Estimated by a model fitted to DFT

With surrogate r²SCAN+rVV10, we obtain for PdSi(101) with a PdGa(100) overlayer a work of separation (WoS) of 2.21 J/m².

With surrogate r²SCAN+rVV10, we obtain for R-3m Sr2NI(0001) on P4/nmm CaHI(001) a work of separation (WoS) of 0.15 J/m².

With surrogate r²SCAN+rVV10, we obtain for SiS2(100) with a Hf(0001) overlayer (remark: this method failed a lab check: work of separation) a work of separation (WoS) of 2.38 J/m².

Calculations on TiSi(210) with a WP2(010) overlayer with surrogate r²SCAN+rVV10 yield a work of separation (WoS) of 2.45 J/m².

Calculations on SrP(10-10) with a TaN(10-11) [P-6m2] overlayer with surrogate r²SCAN+rVV10 (remark: this method failed a lab check: work of separation) yield a work of separation (WoS) of 2.52 J/m².

Calculations on SrZn2As2(10-11) with a monoclinic Ga2O3(100) overlayer with surrogate r²SCAN+rVV10 yield a work of separation (WoS) of 0.57 J/m².

With surrogate r²SCAN+rVV10, we obtain for WN(0001) with a Be(0001) overlayer a work of separation (WoS) of 5.23 J/m².

With surrogate r²SCAN+rVV10, we obtain for P-31c Ti6O(0001) on P6/mmm TaB2(0001) a work of separation (WoS) of 7.94 J/m².

Calculations on Ir3Si4(100) with a LaMg(100) overlayer with surrogate r²SCAN+rVV10 yield a work of separation (WoS) of 2.92 J/m².

With surrogate r²SCAN+rVV10, we obtain for Co2FeGa(111) with a Ti3AlC(100) overlayer a work of separation (WoS) of 4.51 J/m².

With surrogate r²SCAN+rVV10, we obtain for P63/mmc Tm(0001) on P63/mmc Cd(10-11) a work of separation (WoS) of 2.31 J/m².

With surrogate r²SCAN+rVV10, we obtain for SrSnO3(101) with a SrO(100) overlayer a work of separation (WoS) of 1.22 J/m².

With surrogate r²SCAN+rVV10, we obtain for HgF2(111) with a PdGa(100) overlayer (remark: this method failed a lab check: work of separation) a work of separation (WoS) of 1.58 J/m².

With surrogate r²SCAN+rVV10, we obtain for Hf3Te2(001) with a TbMg(110) overlayer a work of separation (WoS) of 1.15 J/m².

With surrogate r²SCAN+rVV10, we obtain for ThNi2(0001) with a Sm(0001) overlayer a work of separation (WoS) of 3.28 J/m².

Calculations on VFeSb(110) with a SrSnO3(001) overlayer with surrogate r²SCAN+rVV10 yield a work of separation (WoS) of 2.62 J/m².

Calculations on R-3 ZnSnF6(01-12) on F-43m BeSe(110) with surrogate r²SCAN+rVV10 yield a work of separation (WoS) of 0.76 J/m².

With surrogate r²SCAN+rVV10, we obtain for ZrH2(101) with a ZrGe(010) overlayer a work of separation (WoS) of 2.28 J/m².

Calculations on TaN(10-10) [P-6m2] with a NbPd3(001) overlayer with surrogate r²SCAN+rVV10 yield a work of separation (WoS) of 3.25 J/m².

With surrogate r²SCAN+rVV10, we obtain for Se(10-10) with a TaN(10-10) [P-62m] overlayer (remark: this method failed a lab check: work of separation) a work of separation (WoS) of 2.69 J/m².

With surrogate r²SCAN+rVV10, we obtain for the interface between Ce(001) and TaN-terminated Ta2N(−12−11) (remark: this method has passed no lab check, and failed one on pairs that react) an interfacial cleavage energy of 2.85 J/m².

With surrogate r²SCAN+rVV10, we obtain for Mo3Ga(100) with a TaS3(10-1) overlayer a work of separation (WoS) of 2.03 J/m².

With surrogate r²SCAN+rVV10, we obtain for Ba2Nb5O9(001) with a FeCo(110) overlayer a work of separation (WoS) of 2.17 J/m².

Calculations on CaI2(0001) with a V3Si(111) overlayer with surrogate r²SCAN+rVV10 (remark: this method failed a lab check: work of separation) yield a work of separation (WoS) of 0.4 J/m².

Calculations on Cd(0001) on Sc-ended ScB2(0001) (aluminium diboride structure) with surrogate r²SCAN+rVV10 (remark: this method has passed no lab check, and failed one on pairs that react) yield an interfacial cleavage energy of 2.15 J/m².

Calculations on InAs(110) with a V2B3(010) overlayer with surrogate r²SCAN+rVV10 (remark: this method failed a lab check: work of separation) yield a work of separation (WoS) of 2.65 J/m².

With surrogate r²SCAN+rVV10, we obtain for Mg(0001) on C(0001) (graphite structure) (remark: this method failed its lab check) an interfacial cleavage energy of 0.27 J/m².

With surrogate r²SCAN+rVV10, we obtain for P4/nmm ZrSiS(001) on I4/mcm CuAl2(110) a work of separation (WoS) of 0.73 J/m².

Calculations on NiAl(110) on TiAl-ended Ti3AlN(111) (antiperovskite structure) with surrogate r²SCAN+rVV10 (remark: this method has passed no lab check, and failed one on pairs that react) yield an interfacial cleavage energy of 3.74 J/m².

Calculations on δ-NbN(100) with a MgPd(111) overlayer with surrogate r²SCAN+rVV10 yield a work of separation (WoS) of 1.9 J/m².

With surrogate r²SCAN+rVV10, we obtain for P63/mmc GaS(0001) on Cmc21 Ag2GeS3(100) a work of separation (WoS) of 0.25 J/m².

Calculations on BaWO4(112) with a BaO(100) overlayer with surrogate r²SCAN+rVV10 yield a work of separation (WoS) of 0.6 J/m².